Surrogate-model predictions

[ML-HSE06] m-HfO2, K on Hf's site next to interstitial Li: binding energy (positive if they attract) (K_Hf(+1) + Li_i(+1) → K_Hf–Li_i(+2)) = 0.14 eV
[estimated HSE06] zinc-blende BN, vacancy on the B sublattice directly beside a single F atom replacing N: binding energy (attraction positive) for F_N(+2) + v_B(0) → F_N–v_B(+2) = 2.09 eV
[ML-HSE06] 3C-SiC (F-43m), Al substituting for C paired with substitutional Pt on the C sublattice: pair binding energy at total charge 0 = 1.08 eV
[ML-estimated HSE06] zinc-blende InP, Ag_In substitution next to an In vacancy: binding energy of the pair in charge state -4 = -0.73 eV
[surrogate HSE06] α-Al2O3, interstitial H as a nearest neighbour of substitutional Sr on the Al site: binding energy for Sr_Al(-1) + H_i(-1) → Sr_Al–H_i(-2) = -0.14 eV
[ML-predicted HSE06] zinc-blende GaAs, one Hf atom in place of a host Ga atom and Cr at an interstitial site on neighbouring sites: binding energy (positive if they attract) (Hf_Ga(+1) + Cr_i(0) → Hf_Ga–Cr_i(+1)) = 0.31 eV